crystal; space group; theory; isochoric specific heat at 298 K [J/(g K)]
ZrNbSi (zirconium niobium silicide); P4/nmm, tetragonal; ML-r²SCAN; 0.315